amorphous 85SiO$_{2}$·15ZnO by ML-r2SCAN+rVV10 (remark: a learned potential made the glass) → tensile modulus 62 GPa
Ti-Mg-Ir compound TiMg$_{8}$Ir$_{5}$ (space group Cmmm), (010)-oriented surface by ML-r2SCAN → WF 3.35 eV